Estimated by a model fitted to DFT

- HfO2 [Pca21], nearest-neighbour pair of Lu on the Hf sublattice and interstitial N: ML-HSE06 binding energy at E_F = the host's own trapped hole's level -0.03 eV
- Al2O3 [R-3c], Sr_Al–V_Al complex with charge -4, corundum: surrogate r2SCAN energy barrier for diffusion (excluding formation) 2.68 eV
- wurtzite AlN, nearest-neighbor pair of Zr substituting for Al and As at a N site: ML-estimated HSE06 (remark: shallow levels aren't counted) +4/+3 charge-state transition energy above the VBM 0.14 eV
- monoclinic ZrO2, extra Fe atom between lattice sites adjacent to N at an interstitial site: ML-HSE06 E_B (neutral) 2 eV
- 4H-SiC, complex of Cr at an interstitial site and the Be_Si substitutional defect at nearest-neighbour separation: surrogate HSE06 (remark: shallow levels aren't counted) +1/0 thermodynamic level (from VBM) 0.53 eV
- wurtzite GaN, Y-on-Ga substitution next to the Zn-on-Ga substitution: ML-estimated HSE06 (remark: shallow levels aren't counted) transition level below conduction band (0/-1) 2.8 eV
- SiO2 [P3221], interstitial Sr atom in charge state +2, α-quartz: surrogate r2SCAN rate-limiting migration barrier 0.4 eV